Within ML-r2SCAN+rVV10, CdAl2Se2S2 (R-3m) is found to have an AU of 2.82. Within ML-r2SCAN, LaYMg2 (Fm-3m, cubic) is found to have an AU of 2.69. Sm4MgPdZn2 (R-3m) was studied in ML-r2SCAN, where its AU equals 0.71. Fe2CoCuSn2 (R3m, rhombohedral) was studied in ML-r2SCAN, where its AU equals 0.87. La3CaF3 (I4_132, cubic) was studied in ML-r2SCAN+rVV10, where its AU equals 0.44. Within ML-r2SCAN, BaIr2GeB (I4mm, tetragonal) is found to have an AU of 1.50. Within ML-r2SCAN, Zr3TiCo2Si2IrRh4 (P4/nmm) is found to have an AU of 0.263. Within ML-r2SCAN+rVV10, bismuth sulfoiodide (Pnma, orthorhombic) is found to have an AU of 1.70. Within ML-r2SCAN, KY6AsS6 (Immm, orthorhombic) is found to have an AU of 1.21. IMgSn2 (I-42m) was studied in ML-r2SCAN, where its AU equals 1.76. Within ML-r2SCAN, Y5Co2Si5Pd3 (P-3, trigonal) is found to have an AU of 0.32. Zr2Ni2Ge2GaAl (P-4m2, tetragonal) was studied in ML-r2SCAN, where its AU equals 0.32. Sr2PRh3 (R-3m, rhombohedral) was studied in ML-r2SCAN, where its AU equals 0.70. Sr2Au3Al (Pmm2, orthorhombic) was studied in ML-r2SCAN, where its AU equals 0.49. Within ML-r2SCAN+rVV10, MgP2Se6 (R3, rhombohedral) is found to have an AU of 2.26. Within ML-r2SCAN, Pt5SnGe (P4/mmm) is found to have an AU of 0.34.